Machine-learning estimates:

Formula	Space group	System	Method	Migration barrier [eV]
Rb2Te3	Pca21	interstitial Rb diffusion, ion charge: 1, path: the easiest	ML-r2SCAN+rVV10 on a learned potential's paths	0.19